Surrogate-model predictions

Formula & Case & Functional & Remark & Transition level above valence band (+1/0) [eV] \\
\hline
4H-carborundum & complex formed by a bismuth atom occupying a carbon lattice site and an oxygen atom occupying a carbon lattice site ($\mathrm{Bi_{C}}$–$\mathrm{O_{C}}$) & ML-predicted HSE06 hybrid DFT & shallow levels aren't counted & 2.66 \\